Surrogate-model predictions

tetragonal Ta₃B₂ (110) deposited on L12 Ni₃Si (111) by estimated r2SCAN+rVV10 -> work of separation W_sep 4.66 J/m2
Mo (110) on a Ti-terminated Ti₂GaC (0001) substrate by estimated r2SCAN+rVV10 (remark: this method has passed no lab check, and failed one on pairs that react) -> work of separation W_sep 5 J/m2
hexagonal PdTe (0001) deposited on cubic Ir (100) by estimated r2SCAN+rVV10 -> work of separation W_sep 3.45 J/m2
cubic RuAl (111) deposited on hexagonal Mg (0001) by estimated r2SCAN+rVV10 -> work of separation W_sep 3.35 J/m2
Pm-3m ScPt(110) on Immm CsS(010) by estimated r2SCAN+rVV10 (remark: this method failed a lab check: work of separation) -> work of separation W_sep 1.23 J/m2
Pm-3m ZrIr3(100) on P-3m1 Co2AlSi2(01-11) by estimated r2SCAN+rVV10 -> work of separation W_sep 5.38 J/m2
orthorhombic LaOS (111) deposited on tetragonal SrHCl (001) by estimated r2SCAN+rVV10 -> work of separation W_sep 0.33 J/m2
orthorhombic Nb₂B₃ (010) deposited on cubic DyH₂ (110) by estimated r2SCAN+rVV10 -> work of separation W_sep 2.26 J/m2
Fm-3m Pd(100) on I4/mmm TaNi2(110) by estimated r2SCAN+rVV10 -> work of separation W_sep 4.75 J/m2
B2 ErMg (100) deposited on hexagonal Ti₅Si₃ (0001) by estimated r2SCAN+rVV10 -> work of separation W_sep 2.85 J/m2
rhombohedral Ni₃S₂ (10-11) deposited on cubic CoGa (110) by estimated r2SCAN+rVV10 -> work of separation W_sep 1.91 J/m2
trigonal GaPO₄ (10-10) deposited on rhombohedral Fe₂O₃ (01-12) by estimated r2SCAN+rVV10 -> work of separation W_sep 0.81 J/m2
bcc Mo (110) deposited on hexagonal LaZn₅ (11-21) by estimated r2SCAN+rVV10 -> work of separation W_sep 3.38 J/m2
Pm-3m BaSnO3(100) on I-42d ZnGeAs2(100) by estimated r2SCAN+rVV10 -> work of separation W_sep 1.23 J/m2
Fd-3m LuIr2(110) on Fd-3m C(100) by estimated r2SCAN+rVV10 (remark: this method failed a lab check: work of separation) -> work of separation W_sep 3.96 J/m2
cubic TaN (100) deposited on hcp Tl (10-11) by estimated r2SCAN+rVV10 -> work of separation W_sep 1.06 J/m2
P-3m1 PtTe2(0001) on I4/mmm HfH2(101) by estimated r2SCAN+rVV10 -> work of separation W_sep 1.03 J/m2
P63/mmc Nb2AlC(10-10) on Pmmm KAuO2(011) by estimated r2SCAN+rVV10 (remark: this method failed a lab check: work of separation) -> work of separation W_sep 2.25 J/m2
cubic Rb₂PtCl₆ (111) deposited on tetragonal Zr₃GeO₈ (001) by estimated r2SCAN+rVV10 -> work of separation W_sep 0.28 J/m2
trigonal MgBr₂ (0001) deposited on rhombohedral RbLuSe₂ (10-14) by estimated r2SCAN+rVV10 -> work of separation W_sep 0.22 J/m2
hexagonal MnTe (0001) deposited on orthorhombic Ag₂BaSnS₄ (010) by estimated r2SCAN+rVV10 -> work of separation W_sep 1.02 J/m2
body-centered tetragonal In (001) deposited on hexagonal HfB₂ (10-11) by estimated r2SCAN+rVV10 -> work of separation W_sep 1.85 J/m2
TiSi₂ (001) (Fddd) deposited on ilmenite-type CaSnO₃ (01-12) by estimated r2SCAN+rVV10 (remark: this method failed a lab check: work of separation) -> work of separation W_sep 1.74 J/m2
fcc Pb (100) deposited on fluorite-type NiSi₂ (110) by estimated r2SCAN+rVV10 -> work of separation W_sep 1.13 J/m2